Rough figures, taken from calculations and perturbed at random.

The binding energy of the complex (positive if bound) for neutral pair from neutral constituents for the barium–tantalum complex (Ba_Hf–Ta_Hf) in monoclinic HfO₂ (P2₁/c, No. 14) (remark: the host may rearrange around Ba_Hf(0)), according to approximate DFT-HSE06, is about 3.60 eV.
In the approximate PBE0 description of the carbon–zirconium complex (C_O–Zr_Ga) in monoclinic Ga₂O₃ (remark: C_O–Zr_Ga(+4) has rearranged away from the named sites; C_O–Zr_Ga(+4) may not be converged), the binding energy of the complex (positive if bound) for (C_O–Zr_Ga)[4+] from C_O[3+] + Zr_Ga[+] is about -0.88 eV.
The predicted conduction band offset of the second layer with respect to the first layer for AlAs0.0625Sb0.9375/Al0.875Ga0.125Sb on GaSb(110), using approximate HSE06 with spin–orbit coupling, is 0.04 eV.
In this work, the migration energy in the (0 0 1) plane for vacancy-assisted diffusion of substitutional beryllium on yttrium sites in rhombohedral YOF (R3̄m, No. 166, charge state -4) (remark: The guest and the vacancy have formal charges of one sign, so they may repel, and be kept together only by the definition; The lowest form's or the saddle's largest moves, in the smaller cell and then in HSE06, add up to over 0.8 Å, so HSE06's value is less sure) at the approximate DFT-HSE06 level is 2.21 eV.
Turning to the interface between Nb₅Si₃ and InGaP₂(001) (remark: this method failed its lab check), the approximate r2SCAN with HSE06 band edges p-type Schottky barrier height amounts to about 1.81 eV.
The approximate DFT-HSE06 prediction for the metastable (2+/+) double donor level above the valence band of the carbon–tin complex (C_Ga–Sn_Ga) in α-GaN is about 2.82 eV.
